Neural-network predictions for possibly hypothetical materials (not simulated directly):

ML-r2SCAN+rVV10 with HSE06 band edges run on Fm-3m CaTe(100) on I-42d CuInS2(101) finished: valence-band edge of CaTe above that of CuInS2 = 0.18 eV
ML-r2SCAN+rVV10 with HSE06 band edges run on half-Heusler NdPdBi(100)/cubic BaS(100), lattice match 2 (remark: 4f levels left out) finished: valence-band edge of NdPdBi above that of BaS = 2.88 eV
ML-r2SCAN+rVV10 with HSE06 band edges run on orthorhombic GeS(100)/cubic ZnS(110) finished: valence-band edge of GeS above that of ZnS = 1.42 eV
ML-r2SCAN+rVV10 with HSE06 band edges run on tetragonal GeO2(110)/cubic GaSb(100), lattice match 2 finished: valence-band edge of GeO2 above that of GaSb = -3.35 eV
ML-r2SCAN+rVV10 with HSE06 band edges run on monoclinic MgMoO4(110)/cubic BaS(100) finished: valence-band edge of MgMoO4 above that of BaS = -2.45 eV
ML-r2SCAN+rVV10 with HSE06 band edges run on orthorhombic BaZnOS(010)/tetragonal AgInSe2(110) finished: valence-band edge of BaZnOS above that of AgInSe2 = -1.01 eV
ML-r2SCAN+rVV10 with HSE06 band edges run on I4/mmm Ca4P2O(001) on P-4m2 InGaAs2(100) [zincblende (110)], fit 2 finished: valence-band edge of Ca4P2O above that of InGaAs2 = -0.50 eV
ML-r2SCAN+rVV10 with HSE06 band edges run on rhombohedral RbNdS2(10-14)/monoclinic Ag2SiS3(10-1) (remark: 4f levels left out) finished: valence-band edge of RbNdS2 above that of Ag2SiS3 = -0.14 eV
ML-r2SCAN+rVV10 with HSE06 band edges run on wurtzite-derived Mg2PN3(100)/rhombohedral In6WO12(0001) finished: valence-band edge of Mg2PN3 above that of In6WO12 = 2.25 eV
ML-r2SCAN+rVV10 with HSE06 band edges run on β-Lu2Si2O7(110)/rhombohedral Cs2O(0001) finished: valence-band edge of Lu2Si2O7 above that of Cs2O = -5.04 eV
ML-r2SCAN+rVV10 with HSE06 band edges run on hexagonal MoS2(0001)/tetragonal TeO2(101) finished: valence-band edge of MoS2 above that of TeO2 = 1.32 eV
ML-r2SCAN+rVV10 with HSE06 band edges run on trigonal SnS2(0001)/orthorhombic FeSe2(010) finished: valence-band edge of SnS2 above that of FeSe2 = -1.41 eV